Within ML-r2SCAN+rVV10, a-Al–Ge–Se (16 at.% Al, 46 at.% Ge and 38 at.% Se) (remark: a learned potential made the glass) is found to have an E_form of -0.31 eV atom⁻¹.
Sc3ZnN (R-3c) was studied in ML-r2SCAN, where its modulus of rigidity equals 84 GPa.
Within ML-r2SCAN, a dilute Si solute in Nb (Im-3m) is found to have a solution energy relative to the elemental solute of -1.10 eV.
Within ML-r2SCAN+rVV10, Sc4As2N (Cmmm) is found to have an enthalpy of formation of -1.49 eV atom⁻¹.
Within ML-r2SCAN+rVV10, Al3Pt8Ga3(0 1 0) (C2/m) is found to have a WF of 4.92 eV.
a-Si-B-O-N (cation ratio Si:B = 62:38, N/(N+O) = 0.49) was studied in ML-r2SCAN+rVV10 (remark: a learned potential made the glass), where its density ρ equals 2.39 g cm⁻³.
Within ML-r2SCAN, La2Pd3P (Fmmm) is found to have a bare plasma frequency ω_pl of 2.06 eV.
Within ML-r2SCAN+U, Zn2Co3O8 (P6_3mc) is found to have a m_h of 5.7 m_0.